Values estimated by a neural network (not calculations).

formula & space group & method & remark & minimum lattice thermal conductivity [W m-1 K-1] \\
\hline
triclinic V5Se8 & P-1 & ML-r2SCAN meta-GGA & probably metallic, and in good metals electrons carry most of the heat & 0.737 \\
Ba2InO3F & P4/nmm & ML-r2SCAN meta-GGA & - & 0.794 \\
monoclinic Ba4Cr3O10 & P2_1/c & ML-r2SCAN meta-GGA & - & 1.02 \\
monoclinic Al2VFeSnP2O12 & C2/c & ML-r2SCAN+U & - & 1.66 \\
tetragonal ZrRuAl5 & P4/mmm & ML-r2SCAN meta-GGA & probably metallic, and in good metals electrons carry most of the heat & 1.28 \\
Ca2Pd6P3 & P-62m & ML-r2SCAN meta-GGA & probably metallic, and in good metals electrons carry most of the heat & 0.85 \\
hexagonal Hf3Sn4Pb2C4 & P-6m2 & ML-r2SCAN meta-GGA & probably metallic, and in good metals electrons carry most of the heat & 0.544 \\
hexagonal Y3PtAg2In3 & P-62m & ML-r2SCAN meta-GGA & probably metallic, and in good metals electrons carry most of the heat & 0.577 \\
cubic Te3MgFe4O12 & Im-3 & ML-r2SCAN+U & - & 1.32 \\
orthorhombic La2Se & Cmcm & ML-r2SCAN+rVV10 & probably metallic, and in good metals electrons carry most of the heat & 0.423 \\
ScFe2Mn2 & I4/mmm & ML-r2SCAN meta-GGA & probably metallic, and in good metals electrons carry most of the heat & 0.99 \\
triclinic N22H30MgO4 & P-1 & ML-r2SCAN+rVV10 & - & 1.29 \\
tetragonal Ag2CrSe4 & P-42m & ML-r2SCAN+rVV10 & probably metallic, and in good metals electrons carry most of the heat & 0.301 \\
tetragonal Dy2CoRh & P4/mmm & ML-r2SCAN meta-GGA & probably metallic, and in good metals electrons carry most of the heat & 0.631 \\
orthorhombic Y5CuGa4 & Pbam & ML-r2SCAN meta-GGA & probably metallic, and in good metals electrons carry most of the heat & 0.668 \\
Hf2SN & Amm2 & ML-r2SCAN meta-GGA & probably metallic, and in good metals electrons carry most of the heat & 1.09 \\